compound	method	remark	valence offset (film less substrate) [eV]
Ba2ZnSb2(110)/SiC(110) [F-43m]	ML-r2SCAN+rVV10 with HSE06 band edges	-	1.61
trigonal GeO2(10-10)/BeO(11-20)	ML-r2SCAN+rVV10 with HSE06 band edges	-	-0.09
Cmce BaSiN2(010) on P-3m1 SnS2(0001)	ML-r2SCAN+rVV10 with HSE06 band edges	-	1.53
CdTe(110)/AlN(11-20)	ML-r2SCAN+rVV10 with HSE06 band edges	-	1.59
DyCl3(001)/LiO(10-10)	ML-r2SCAN+rVV10 with HSE06 band edges	4f levels left out	-3.36
PtP2(110)/P(010)	ML-r2SCAN+rVV10 with HSE06 band edges	-	-0.81
P-4m2 Si3Ge(112) [diamond structure (110)] on F-43m BeS(110)	ML-r2SCAN+rVV10 with HSE06 band edges	-	2.38
AlN(11-20)/CuInS2(101)	ML-r2SCAN+rVV10 with HSE06 band edges	-	-1.65
SnTe(110)/CuInSe2(110)	ML-r2SCAN+rVV10 with HSE06 band edges	-	0.78
Pm-3m PbTiO3(100) on P-4m2 CdZnTe2(001) [zincblende (100)]	ML-r2SCAN+rVV10 with HSE06 band edges	-	-1.69
P-3m1 SrMg2Sb2(0001) on Fm-3m CaO(100), fit 2	ML-r2SCAN+rVV10 with HSE06 band edges	-	2.93
CaPdF6(01-12)/MgF2(100)	ML-r2SCAN+rVV10 with HSE06 band edges	-	0.82
cubic CuI(100)/InOF(011)	ML-r2SCAN+rVV10 with HSE06 band edges	-	2.96
Fm-3m LiBr(110) on Pnnm CaBr2(110)	ML-r2SCAN+rVV10 with HSE06 band edges	-	0.21
F-43m SiGe(110) on P3221 SiO2(10-11), fit 2	ML-r2SCAN+rVV10 with HSE06 band edges	-	4.37
Ba3P2O8(0001)/SrSiO3(10-1)	ML-r2SCAN+rVV10 with HSE06 band edges	-	1.17
Fm-3m PbF2(111) on I222 Ag2BaSnSe4(001)	ML-r2SCAN+rVV10 with HSE06 band edges	-	-3.11
KBr(110)/HgCdTe2(100) [zincblende (110)]	ML-r2SCAN+rVV10 with HSE06 band edges	-	-2.57
CuInTe2(110)/CuGaS2(110)	ML-r2SCAN+rVV10 with HSE06 band edges	-	0.63
BaF2(111)/tetragonal HfO2(100), fit 2	ML-r2SCAN+rVV10 with HSE06 band edges	-	-2.73
cubic PbTiO3(100)/rhombohedral CuAlO2(01-12)	ML-r2SCAN+rVV10 with HSE06 band edges	-	-1.34
FeSe2(010)/hexagonal CdS(11-20)	ML-r2SCAN+rVV10 with HSE06 band edges	-	1.25
CaO(100)/RbLaSe2(10-14)	ML-r2SCAN+rVV10 with HSE06 band edges	-	-1.08
OsAs2(010)/monoclinic HfZrO4(001) [ferroelectric hafnia (100)]	ML-r2SCAN+rVV10 with HSE06 band edges	-	2.96
BaO(100)/PbS(110)	ML-r2SCAN+rVV10 with HSE06 band edges	-	-1.33
Fddd Sc2Se3(001) on R-3c NdAlO3(10-14)	ML-r2SCAN+rVV10 with HSE06 band edges	4f levels left out	2.71
CaMoO4(001)/Nd2Si2O7(110) [C2/m]	ML-r2SCAN+rVV10 with HSE06 band edges	4f levels left out	-0.65
P-3m1 SrMg2N2(0001) on Pnnm InS(101)	ML-r2SCAN+rVV10 with HSE06 band edges	-	0.10
ZnP2(001)/SrNiF6(10-10)	ML-r2SCAN+rVV10 with HSE06 band edges	-	2.72
Ia-3 Y2O3(110) on Fd-3m La2Hf2O7(110)	ML-r2SCAN+rVV10 with HSE06 band edges	-	0.18
SnO2(110)/SrTiO3(110)	ML-r2SCAN+rVV10 with HSE06 band edges	-	-0.59
La2O2S(0001)/SrZnO2(001)	ML-r2SCAN+rVV10 with HSE06 band edges	-	0.46